These calculated values have been blurred a little, so none is exact

ferroelectric orthorhombic HfO2, Zr on the Hf sublattice in the first coordination shell of O at an interstitial site | approximate HSE06 | pair binding energy at total charge -2: -0.05 eV
4H-SiC, complex of substitutional P on the Si sublattice and a F atom at an interstitial site | approximate HSE06 | complex binding energy, P_Si(+1) + F_i(-1) → P_Si–F_i(0): 0.44 eV
ZB GaAs, complex of the Zn_Ga substitutional defect and Ga occupying one As site at nearest-neighbour separation | approximate HSE06 | binding energy for Ga_As(+1) + Zn_Ga(-1) + h⁺ → Ga_As–Zn_Ga(+1): 0.67 eV
wurtzite GaN, Sc-on-Ga substitution adjacent to a vacant Ga site | approximate HSE06 (remark: Sc_Ga–v_Ga can rearrange into a lower defect) | binding energy, neutral complex from neutral partners: 0.19 eV
β-Ga2O3, one Li atom in an interstitial position and Fe on the Ga sublattice side by side | approximate HSE06 | neutral complex dissociation energy: 0.73 eV
hexagonal La2O3, Hf at a site normally held by La and substitutional Y on the La site side by side | approximate HSE06 (remark: a level of Hf_La(0) may be missing) | binding energy of the neutral pair: -0.23 eV
wurtzite AlN, Mg_Al-V_Al complex | approximate HSE06 (remark: Mg_Al–v_Al can rearrange into a lower defect; v_Al can rearrange into a lower defect) | pair binding energy for a Fermi level at mid-gap: -1.04 eV
cubic diamond (C), B_C-Be_C pair | approximate HSE06 | fixed-charge binding energy for B_C(-1) + Be_C(-1) → B_C–Be_C(-2): -1.03 eV
MgO in Fm-3m, Na on Mg's site next to a vacancy of Mg | approximate HSE06 | binding energy (positive if they attract) (between neutral defects): 0.62 eV
monoclinic ZrO2, complex of Ge occupying one Zr site and one Ge atom in place of a host Zr atom at nearest-neighbour separation | approximate HSE06 | binding energy (positive if they attract) (Fermi level at the conduction band's bottom): -0.45 eV